Calculated results with some random noise added

At the approximate HSE06 level, a single Ti atom replacing Hf immediately neighbouring a single Si atom replacing Hf in ferroelectric orthorhombic HfO2 shows a binding energy (positive if they attract) (Si_Hf(-1) + Ti_Hf(-1) → Si_Hf–Ti_Hf(-2)) of 0.3 eV.